Estimates, from a fitted model

Lab notebook, p. 12: MnPtSe3, ML-estimated band gap = 0.74 electronvolts